According to ML-DFT-r2SCAN, trigonal ScSbTiO$_6$ [P$\bar{3}$1c] has a crystal binding energy relative to isolated atoms of 5.93 eV per atom.